Estimated by a model fitted to DFT

{"compound": "Na(111)/AlInN₂(100) [wurtzite (11-20)] junction", "method": "ML-r2SCAN+rVV10", "remark": "this method failed a lab check: work of separation", "separation work [J/m2]": 1.19}
{"compound": "P63/mmc ZrNi3(10-11) on Fm-3m CeO2(111)", "method": "ML-r2SCAN+rVV10", "remark": "this method failed a lab check: work of separation", "separation work [J/m2]": 2.63}
{"compound": "SnO₂(101)/CaCd₂Sb₂(01-11) junction", "method": "ML-r2SCAN+rVV10", "separation work [J/m2]": 1.27}
{"compound": "TeO₂(110)/SiO₂(100) [P4₁2₁2] junction", "method": "ML-r2SCAN+rVV10", "separation work [J/m2]": 2.45}
{"compound": "MoP(10-11)/BeO(10-10) junction", "method": "ML-r2SCAN+rVV10", "remark": "this method failed a lab check: work of separation", "separation work [J/m2]": 1.55}
{"compound": "CuZn(110)/VC(110) (rock salt type) interface", "method": "ML-r2SCAN+rVV10", "remark": "this method has passed no lab check, and failed one on pairs that react", "ideal work of separation (W_sep) [J/m2]": 3.38}
{"compound": "Fd-3m LaRh2(111) on P212121 KAs(001)", "method": "ML-r2SCAN+rVV10", "remark": "this method failed a lab check: work of separation", "separation work [J/m2]": 1.15}
{"compound": "AgMg(110)/NbO(110) (niobium monoxide type) interface", "method": "ML-r2SCAN+rVV10", "remark": "this method has passed no lab check, and failed one on pairs that react", "ideal work of separation (W_sep) [J/m2]": 2.15}
{"compound": "AlB2-type YSi₂(10-11)/TiAl(110) junction", "method": "ML-r2SCAN+rVV10", "separation work [J/m2]": 2.48}
{"compound": "Y₂C₃(100)/Hf₃Ge₂(100) junction", "method": "ML-r2SCAN+rVV10", "separation work [J/m2]": 2.7}
{"compound": "BaNiO₃(11-20)/Ca₃SnO(100) junction", "method": "ML-r2SCAN+rVV10", "separation work [J/m2]": 1.71}
{"compound": "PdCoO₂(0001)/LaMg₃(110) junction", "method": "ML-r2SCAN+rVV10", "separation work [J/m2]": 4.97}
{"compound": "Ru(10-11)/Th(100) junction", "method": "ML-r2SCAN+rVV10", "separation work [J/m2]": 4.18}
{"compound": "KErTe₂(0001)/RbLuS₂(10-14) junction", "method": "ML-r2SCAN+rVV10", "separation work [J/m2]": 0.42}
{"compound": "SrBi₂Ta₂O₉(100)/NaErS₂(10-14) junction", "method": "ML-r2SCAN+rVV10", "separation work [J/m2]": 1.09}
{"compound": "VRh₃(111)/Re(0001) junction", "method": "ML-r2SCAN+rVV10", "separation work [J/m2]": 6.06}